Estimates, from a fitted model

For each compound: ML-estimated volume per atom [Å³]; ML-estimated enthalpy of formation from the elements [eV/atom]
La3Pd6Sb5 = 22, -1.0
LaRh13 = 15.1, -0.09
K0.95Rb0.05TaTe3 = 33, -0.68
InAl1.98Ga0.02Sb3 = 30, -0.22
CaMgO6TaY = 12.0, -3.5
LiInGeO4 = 11.5, -2.1
BiKN4O12 = 13.8, -0.59
H8MoO8 = 9.8, -1.2
Ag3O25P5Te4Zn3 = 13.3, -1.7
Ca3Ge4P1.2Ir2.8 = 19.0, -0.78
H2IS2Yb = 21, -1.1
F10H6K2O3Sb2Tl2 = 14.5, -1.9
Cl4Sc4V = 22, -1.6
LaSc2Si = 25, -0.59
Ag9Co2O7 = 14.2, -0.48
Ca3Mn8Sn4 = 21, -0.28
LaPd2 = 19.7, -0.8
FeH4MoO6 = 10.5, -1.4
Ba2HgS3 = 29, -1.7
La21Mn8In7C12 = 24, -0.43
Cl2Ni3O10S4 = 14.4, -1.2
HO8Sb3 (space group #72) = 11.1, -1.5
CaO8Pr2 = 13.8, -2.5
SmCo9P0.03Si3.97 = 12.4, -0.48
Ta0.94Hf0.06 = 18.4, -0.03
HSCF3 = 13.9, -1.2
AuNaO6S2 = 14.6, -1.3
Co0.9Mn0.1Fe2O4 (space group #227) = 10.6, -1.6
Eu3KO4 = 16.9, -3.0
Mn2Ni = 12.7, -0.13
Er4O7S3Sn2 = 15.3, -2.9
In2P3Te9 = 31, -0.15